Crystal & Functional & Remark & Result \\
\hline
BaHf0.5Ti0.5O3/Ba0.5Ca0.5TiO3 on PrScO3(001) & an ML model of a dielectric-dependent hybrid + SOC & this method failed a lab check & E_c(Ba0.5Ca0.5TiO3) - E_c(BaHf0.5Ti0.5O3) -0.67 eV \\
LaScO3/La0.5Y0.5GaO3 interface on a (001) PbTiO3 substrate & an ML model of a dielectric-dependent hybrid + SOC & this method failed a lab check & E_c(La0.5Y0.5GaO3) - E_c(LaScO3) -0.55 eV \\
β-Al0.25In0.5Ga1.25O3/β-In0.25Ga1.75O3 interface on a (001) β-Ga2O3 substrate & an ML model of a dielectric-dependent hybrid + SOC & this method failed a lab check & E_c(β-In0.25Ga1.75O3) - E_c(β-Al0.25In0.5Ga1.25O3) 0.04 eV \\
KNbO3/Ba0.5Sr0.5Zr0.25Sn0.75O3 interface on a (001) LaGa0.5Y0.5O3 substrate & an ML model of a dielectric-dependent hybrid + SOC & this method failed a lab check & E_c(Ba0.5Sr0.5Zr0.25Sn0.75O3) - E_c(KNbO3) 1.81 eV \\
β-Al1.25In0.25Ga0.5O3/β-Al1.5In0.25Ga0.25O3 interface on a (−201) β-Al1.5In0.25Ga0.25O3 substrate & an ML model of a dielectric-dependent hybrid + SOC & this method failed a lab check & E_c(β-Al1.5In0.25Ga0.25O3) - E_c(β-Al1.25In0.25Ga0.5O3) 0.25 eV \\
PbTiO3/PbHfO3 on KTaO3(001) & an ML model of a dielectric-dependent hybrid + SOC & this method failed a lab check & E_c(PbHfO3) - E_c(PbTiO3) 0.36 eV \\
KTaO3/PbSnO3 on BiInO3(001) & an ML model of a dielectric-dependent hybrid + SOC & this method failed a lab check & E_c(PbSnO3) - E_c(KTaO3) -0.15 eV \\
KTa0.5Sb0.5O3/NaTaO3 interface on a (001) PrScO3 substrate & an ML model of a dielectric-dependent hybrid + SOC & this method failed a lab check & E_c(NaTaO3) - E_c(KTa0.5Sb0.5O3) -0.41 eV \\
β-Al0.25In0.5Ga1.25O3/β-Ga2O3 interface on a (−201) β-Al1.25Ga0.75O3 substrate & an ML model of a dielectric-dependent hybrid + SOC & this method failed a lab check & E_c(β-Ga2O3) - E_c(β-Al0.25In0.5Ga1.25O3) 0.18 eV \\
KNbO3/BiAlO3 interface on a (001) Ba0.5Sr0.5TiO3 substrate & an ML model of a dielectric-dependent hybrid + SOC & this method failed a lab check & E_c(BiAlO3) - E_c(KNbO3) 0.30 eV \\
PbHfO3/YLuO3 interface on a (001) LaScO3 substrate & an ML model of a dielectric-dependent hybrid + SOC & this method failed a lab check & E_c(YLuO3) - E_c(PbHfO3) 2.84 eV \\
SrHf0.5Sn0.5O3/PbZrO3 interface on a (001) KTaO3 substrate & an ML model of a dielectric-dependent hybrid + SOC & this method failed a lab check & E_c(PbZrO3) - E_c(SrHf0.5Sn0.5O3) -2.25 eV \\
La0.5Y0.5Al0.75Sc0.25O3/CaHf0.25Ti0.75O3 interface on a (001) LaAl0.25In0.75O3 substrate & an ML model of a dielectric-dependent hybrid + SOC & this method failed a lab check & E_c(CaHf0.25Ti0.75O3) - E_c(La0.5Y0.5Al0.75Sc0.25O3) -2.55 eV \\
Sr0.5Pb0.5SnO3/LaGaO3 interface on a (001) SrTiO3 substrate & an ML model of a dielectric-dependent hybrid + SOC & this method failed a lab check & E_c(LaGaO3) - E_c(Sr0.5Pb0.5SnO3) 1.64 eV \\
β-Al0.75Ga1.25O3/β-Al0.75In0.25GaO3 on β-In0.25Ga1.75O3(001) & an ML model of a dielectric-dependent hybrid + SOC & this method failed a lab check & E_c(β-Al0.75In0.25GaO3) - E_c(β-Al0.75Ga1.25O3) -0.15 eV \\
SrHfO3/LaSc0.25In0.75O3 on SrTiO3(001) & an ML model of a dielectric-dependent hybrid + SOC & this method failed a lab check & E_c(LaSc0.25In0.75O3) - E_c(SrHfO3) -0.13 eV \\